Task: estimate the ML-r2SCAN+rVV10 result for FrCsI2 (space group R-3m).
Answer: effective mass of a hole (m*_h) 2.95 m₀

Q: What does ML-r2SCAN+U+rVV10 give for VAl₂RbCl₅ (space group Immm)?
A: The effective mass of a hole (m*_h) is 4.2 m₀.

Task: estimate the ML-r2SCAN+rVV10 result for PaSr₂Se₂S₂ (space group P2₁/m).
Answer: effective mass of a hole (m*_h) 19.7 m₀

Q: What does ML-DFT-r2SCAN give for ZrIBr (space group Cm)?
A: The effective mass of a hole (m*_h) is 1.23 m₀.

Task: estimate the ML-r2SCAN+rVV10 result for Cs4SiTe4 (space group P-43n).
Answer: effective mass of a hole (m*_h) 4.7 m₀

Q: What does ML-DFT-r2SCAN give for Mg₂AsO₅H (space group P1̄)?
A: The effective mass of a hole (m*_h) is 6.3 m₀.

Q: What does ML-r2SCAN+U give for HgZrV2O6 (space group P1)?
A: The effective mass of a hole (m*_h) is 5.3 m₀.

Q: What does ML-r2SCAN+rVV10 give for Zn₇MgLi₃₂As₂P₁₄ (space group P2₁)?
A: The effective mass of a hole (m*_h) is 0.66 m₀.

Q: What does ML-DFT-r2SCAN give for KMoO₄H (space group P2₁/c)?
A: The effective mass of a hole (m*_h) is 15.4 m₀.

Q: What does ML-DFT-r2SCAN give for NaTlB₂H₈ (space group P3̄m1)?
A: The effective mass of a hole (m*_h) is 1.14 m₀.

Q: What does ML-r2SCAN+rVV10 give for Mn₁₄H₁₈Cl₄MoAs₂ (space group C2/m)?
A: The effective mass of a hole (m*_h) is 5.1 m₀.

Q: What does ML-r2SCAN+rVV10 give for Sn₃BeCa₂Te₆ (space group C2/m)?
A: The effective mass of a hole (m*_h) is 0.226 m₀.